Neural-network predictions for known or invented materials (not first-principles results).

[ML-r²SCAN] calcium in copper at 800 K: grain-boundary segregation free energy ΔG_seg = -1.3 eV
[ML-r2SCAN+rVV10] amorphous Al66Y21Lu13 oxynitride with 30% N (remark: a learned potential made the glass): Young's modulus (Y) = 142 GPa
[ML-r2SCAN+rVV10] tetragonal magnesium fluoride (100) deposited on tetragonal InGaP2(001) [zincblende (100)] (remark: this method failed a lab check): work per unit area to separate the interface into two free surfaces = 0.3 J/m2
[ML-HSE06+SOC] interface of AlAs1−xPx (x = 0.25) with AlxGa1−xAs (x = 0.1875) (substrate: GaAs(001)) (remark: this method failed a lab check): conduction band discontinuity ΔEc (positive if higher in Al0.1875Ga0.8125As) = 0.2 eV
[ML-r²SCAN] CaBaF4 (space group I41/amd): elastic shear modulus = 27 GPa
[ML-r²SCAN] Au2ScGe (space group Cm): predicted band gap = 0.0 eV
[ML-r2SCAN+rVV10] scandium chromate (space group Fmm2): bulk elastic modulus = 48 GPa
[ML-r2SCAN+rVV10 with HSE06 band edges] rhenium(10-10)/zirconium trisulfide monolayer (remark: this method failed a lab check): Schottky barrier to the conduction band = 0.1 eV
[ML-r2SCAN with HSE06 band edges] CaF2 (space group Pnma), Au on Ca's site (remark: further charges may be stable): (0/−) acceptor level above the valence band = 4.9 eV
[ML-r2SCAN+rVV10] NaTh6Sb2C12 (space group I-42m): heat of formation = -0.4 eV per atom
[ML-r2SCAN with HSE06 band edges] TaRuAs (space group F-43m), Se on As's site (remark: further charges may be stable): (+/0) donor level above the valence band = 1.3 eV
[ML-r2SCAN+rVV10] two-layer OS slab (remark: this method failed a lab check): energy per unit area required to separate the layers = 0.23 J/m2
[ML-r²SCAN] HgGa2NaGe5(001) slab (space group I4/mcm): surface formation energy = 0.6 J/m2
[ML-HSE06+SOC] interface of AlxGa1−xAs (x = 0.3125) with InxAl1−xP (x = 0.6875) (substrate: Ge(110)) (remark: this method failed a lab check): valence band discontinuity ΔEv (positive if higher in Al0.3125Ga0.6875As) = 0.4 eV
[ML-r²SCAN] MoGa18Hf3Y2 (space group P3m1): Drude plasma frequency = 3.6 eV
[an ML model of a learned potential] non-crystalline SiO2-MgO-Ta2O5 (molar ratio 50.6:37.1:12.4): mass per unit volume = 3.9 g/cc
[ML-DD-RSH-CAM] La2SnS5 (space group Pbam), Mg on La's site (remark: further charges may be stable): (0/−) acceptor level above the valence band = 0.0 eV
[ML-r2SCAN+rVV10] Fm-3m LaMg3(100) on Pnna GeAsSe(001) (remark: this method failed a lab check): work per unit area to separate the interface into two free surfaces = 2.0 J/m2
[ML-r2SCAN+rVV10 with HSE06 band edges] SnCu2BaSeO3 (space group Pmm2), Ba vacancy, under the most favorable growth conditions for the defect (remark: further charges may be stable): formation energy for EF in the middle of the band gap = 1.5 eV
[ML-r2SCAN with HSE06 band edges] Au3Cu/germanium(111) contact (remark: this method failed a lab check): Schottky barrier to the conduction band = 0.7 eV
[ML-r2SCAN+rVV10] Bi4Sr8H2O (space group I-4m2): hole eff. mass = 0.5 m_e
[ML-r2SCAN+rVV10 with HSE06 band edges] face-centered cubic aluminum(110)/rhombohedral double perovskite Ba2BiSbO6(11-20) Schottky contact (remark: this method failed a lab check): Schottky barrier to the conduction band = 0.7 eV
[ML-r²SCAN] OsTi3B4(111) slab (space group Amm2): surface formation energy = 3.1 J/m2
[ML-r2SCAN+rVV10] amorphous Hf96Zr4 oxide (remark: a learned potential made the glass): density (d) = 9.4 g/cc
[ML-r²SCAN] CoZrAlSb (space group P21/c): heat of formation = -0.5 eV per atom
[ML-r²SCAN] Cu13GaZr2Si(100) slab (space group P21/c): adsorption energy E_ads of F at the r2SCAN level = -1.9 eV
[ML-HSE] Tm2Te4O11 (space group C2/c) (remark: 4f levels left out): predicted band gap = 4.6 eV
[ML-r2SCAN+rVV10] Al2MgTeS2Cl (space group C2): elastic shear modulus = 13 GPa
[ML-r²SCAN] Co3CrTiTh3Ge4 (space group Pm): predicted band gap = 0.0 eV
[ML-r²SCAN] V3Ba on amorphous HfO2 with 2 O/nm² between them (remark: a learned potential made the glass; this method failed a lab check): EWF = 3.3 eV
[ML-HSE06+SOC] interface of InAs1−xSbx (x = 0.0625) with Hg0.3125Cd0.6875S0.0625Te0.9375 (substrate: InSb(110)) (remark: this method failed a lab check): conduction band discontinuity ΔEc (positive if higher in Hg0.3125Cd0.6875S0.0625Te0.9375) = 0.9 eV
[ML-r2SCAN+rVV10] non-crystalline Se48Ge47As5 (remark: a learned potential made the glass): E_form = -0.1 eV per atom